At room temperature, La0.39Bi1.61S3 has an ML-estimated energy gap of 2.17 eV.